Estimates for ideal, clean interfaces

Compound & Theory & Remark & Work of separation [J/m²] \\
\hline
Pd$_{3}$B(010) (Pnma)/SrCaGe(001) (Pnma) interface & ML-r2SCAN+rVV10 & this method failed a lab check: work of separation & 2.19 \\